- ThGa4C4 (I4/m): ML-r2SCAN shifted to the HSE06 gap predicted absorption edge offset above E_g 0.575 eV
- Na9RhSi6O18 (R3): ML-r2SCAN+rVV10 shifted to the HSE06 gap predicted absorption edge offset above E_g 0.144 eV
- LiAlAmCl6 (P-31c): ML-r2SCAN+U shifted to the HSE06 gap predicted absorption edge offset above E_g 0.098 eV
- Ba2TeS (R-3m): ML-r2SCAN+rVV10 shifted to the HSE06 gap predicted absorption edge offset above E_g 0.333 eV
- Ho3Cu3Sb4 (I-43d): ML-r2SCAN shifted to the HSE06 gap (remark: 4f levels left out) predicted absorption edge offset above E_g 0.278 eV
- YVWO6 (P-31c): ML-r2SCAN+U shifted to the HSE06 gap predicted absorption edge offset above E_g 0.183 eV
- BaBi(ScF4)F6 (C2): ML-r2SCAN shifted to the HSE06 gap predicted absorption edge offset above E_g 0.165 eV
- SrGaPaO5 (C2/c): ML-r2SCAN shifted to the HSE06 gap predicted absorption edge offset above E_g 0.410 eV
- YbBi2O4F (P4/mmm): ML-r2SCAN shifted to the HSE06 gap predicted absorption edge offset above E_g 0.425 eV
- Na2LiNpSe4 (P2/m): ML-r2SCAN shifted to the HSE06 gap predicted absorption edge offset above E_g 0.167 eV
- SrCa4Te5 (R3m): ML-r2SCAN+rVV10 shifted to the HSE06 gap predicted absorption edge offset above E_g 0.779 eV
- AgCr2Mo3O12 (P-1): ML-r2SCAN+U shifted to the HSE06 gap predicted absorption edge offset above E_g 0.078 eV
- CsNaCeCl6 (P-31c): ML-r2SCAN+rVV10 shifted to the HSE06 gap predicted absorption edge offset above E_g 0.075 eV
- CaMgCoF6 (P-31c): ML-r2SCAN+U shifted to the HSE06 gap predicted absorption edge offset above E_g 1.987 eV
- Ba3Sr2MgC6O18 (P-1): ML-r2SCAN+U shifted to the HSE06 gap predicted absorption edge offset above E_g 0.453 eV
- BaCaZnGa2O6 (P-1): ML-r2SCAN shifted to the HSE06 gap predicted absorption edge offset above E_g 0.106 eV
- SrLaCuSe2Te (Cmcm): ML-r2SCAN shifted to the HSE06 gap predicted absorption edge offset above E_g 0.665 eV
- Sc2O(TeO3)2 (C2/c): ML-r2SCAN shifted to the HSE06 gap predicted absorption edge offset above E_g 0.098 eV
- Rb2Ag5B7O14 (Ama2): ML-r2SCAN shifted to the HSE06 gap predicted absorption edge offset above E_g 0.580 eV
- SrCa2SnTe4 (P-421m): ML-r2SCAN shifted to the HSE06 gap predicted absorption edge offset above E_g 0.036 eV
- Sr3CuBiO6 (R-3c): ML-r2SCAN shifted to the HSE06 gap predicted absorption edge offset above E_g 0.121 eV
- LaTlN2O8 (I-4m2): ML-r2SCAN+U shifted to the HSE06 gap predicted absorption edge offset above E_g 0.422 eV
- CdMnGe2O7 (C2): ML-r2SCAN+U shifted to the HSE06 gap predicted absorption edge offset above E_g 0.164 eV
- Ag2MnI2Cl2 (C2/m): ML-r2SCAN+U+rVV10 shifted to the HSE06 gap predicted absorption edge offset above E_g 0.296 eV
- BaCaSe2 (R3m): ML-r2SCAN+rVV10 shifted to the HSE06 gap predicted absorption edge offset above E_g 0.538 eV
- Rb2LiPbCl5 (C2): ML-r2SCAN+rVV10 shifted to the HSE06 gap predicted absorption edge offset above E_g 0.191 eV
- gallium oxide hydroxide (Pnma): ML-r2SCAN shifted to the HSE06 gap predicted absorption edge offset above E_g 0.112 eV
- SrRuTeO6 (P312): ML-r2SCAN shifted to the HSE06 gap predicted absorption edge offset above E_g 0.062 eV
- B3SbH4Se4O4 (P4/mmm): ML-r2SCAN shifted to the HSE06 gap predicted absorption edge offset above E_g 0.495 eV
- SrSn2F11 (Ibam): ML-r2SCAN shifted to the HSE06 gap predicted absorption edge offset above E_g 0.152 eV
- Cd3MoO4(TeO3)2 (P212121): ML-r2SCAN+U shifted to the HSE06 gap predicted absorption edge offset above E_g 0.065 eV
- Ag2AlBSe4 (I-4): ML-r2SCAN+rVV10 shifted to the HSE06 gap predicted absorption edge offset above E_g 0.249 eV